Surrogate-model predictions

formula; functional; work of separation [J/m²]
fcc Ag (100) deposited on orthorhombic ScSi (001); surrogate r2SCAN+rVV10; 1.77
Pm-3m LaZn(110) on R-3c Ni3C(10-14); surrogate r2SCAN+rVV10; 3.5